Learned estimates of DFT results for possibly hypothetical materials (not first-principles results)

With ML-r2SCAN, we obtain for the (110) surface of Ca3AgO4 (Pm-3m) an electron work function of 3.63 eV. With ML-r²SCAN with HSE06 band edges, we obtain for the interface between RuB₂ and Si (100), with segregated Li (remark: this method failed a lab check) an Ec − EF at the interface of 0.45 eV. With ML-r²SCAN+rVV10, we obtain for rhombohedral cesium praseodymium sulfide CsPrS₂ (R-3m) a me* of 0.51 m₀. Calculations on monolayer WS₂ supported on Cu₃Au (111) with ML-r²SCAN+rVV10 with HSE06 band edges (remark: this method failed a lab check) yield an Ec − EF at the interface of 0.60 eV. With ML-r²SCAN+U, we obtain for the (11-20) face of trigonal vanadium tungsten oxide V₂WO₇ (P3₂21) a surface energy γ of 0.67 J m⁻². Calculations on an Ag-on-Mg antisite defect (Ag_Mg) in tetragonal silver magnesium gallium selenide AgMg₂GaSe₄ (I-42m) with ML-r²SCAN+rVV10 with HSE06 band edges (remark: further charges may be stable) yield an ε(-/0) − Ev of 0.90 eV. With ML-r2SCAN, we obtain for BaNi12B6 (R-3m) (remark: without LO-TO splitting) a highest optical phonon frequency at Γ of 626 cm^-1. With ML-HSE06, we obtain for trigonal Li₃PuSnBi intermetallic (P-3m1) an estimated bandgap energy of 0.00 eV. Calculations on the (10-11) face of hexagonal Ti₃Pd₂Hg₃ intermetallic (P-62m) with ML-r2SCAN yield a surface energy γ of 1.38 J m⁻². Calculations on amorphous Ga₁₆Sb₁₁Te₇₃ with ML-r²SCAN+rVV10 (remark: a learned potential made the glass) yield an energy of formation of -0.08 eV per atom. With ML-r2SCAN, we obtain for cubic Ti₂MnRh intermetallic (Fm-3m) an ωp of 3.02 eV. With ML-r²SCAN with HSE06 band edges, we obtain for the Y self-interstitial (Yᵢ) in monoclinic radium yttrium oxide Ra₂Y₂O₅ (C2/m) (in the growth that favours it most) (remark: further charges may be stable) an E_form (EF at midgap) of 0.51 eV. With ML-HSE06, we obtain for C10H12CuN8Pt2 (P21/c) an estimated bandgap energy of 3.57 eV. With ML-r2SCAN, we obtain for Sr6Nb3AuN3 (P1) a formation energy from the elements of -0.69 eV per atom. Calculations on a F vacancy (V_F) in orthorhombic silver palladium fluoride Ag₃PdF₆ (Fmmm) with ML-HSE06 (remark: further charges may be stable) yield an ε(0/+) − Ev of 0.70 eV. Calculations on the Ba₀.₅Pb₀.₅ZrO₃/CaSnO₃ interface on a (001) BaZrO₃ substrate with an ML model of a dielectric-dependent hybrid with spin–orbit coupling (remark: this method failed a lab check) yield a ΔEv (Ba₀.₅Pb₀.₅ZrO₃ relative to CaSnO₃) of 0.96 eV. With ML-r²SCAN+rVV10, we obtain for triclinic TiTlGa₂SbO₈ (P-1) a hole eff. mass of 4.3 m₀. Calculations on a La atom occupying a Sr lattice site (La_Sr) in monoclinic strontium gallium oxide SrGa₂O₄ (P2₁/c) with ML-HSE06 (remark: further charges may be stable) yield an ε(0/+) − Ev of 4.78 eV. Calculations on a Sn atom occupying a Ta lattice site (Sn_Ta) in monoclinic tantalum oxide Ta₂O₅ (C2/c) (in the growth that favours it most) with ML-r²SCAN with HSE06 band edges (remark: further charges may be stable) yield an E_form (EF at midgap) of 0.69 eV. With ML-r²SCAN+rVV10, we obtain for monoclinic barium gold phosphide Ba₂AuP₃ (P2₁/c) a shear elastic modulus of 28.8 GPa. With ML-r²SCAN with HSE06 band edges, we obtain for interstitial H in Ca5Ga6O14 (Cmc21) (in the growth that favours it most) (remark: further charges may be stable) an E_form (EF at midgap) of 0.12 eV. Calculations on the Cu (001)–Al-ended 211 MAX-type Ta₂AlC (0001) interface with ML-r²SCAN+rVV10 (remark: this method failed a lab check) yield an ideal work of separation of 3.73 J m⁻². Calculations on hexagonal manganese platinum tin carbide Mn₄PtSnC₂ (P-6m2) with ML-r2SCAN yield an estimated bandgap energy of 0.00 eV. With ML-r²SCAN+rVV10, we obtain for a cubic Ir (111)/6H SiC (0001)B junction (remark: this method failed a lab check) an ideal work of separation of 4.28 J m⁻².